{"compound": "Pb₅S₂Cl₆", "space_group": "C2/m", "method": "ML-r2SCAN and r2SCAN+rVV10", "static dielectric constant κ": 32}